Machine-learning estimates, not calculations

With estimated HSE06, we obtain for the Pt-Ge pair (Pt_Si–Ge_C) in 4H-SiC (P63mc) a binding energy (positive if they attract) (between neutral defects) of 0.7 eV.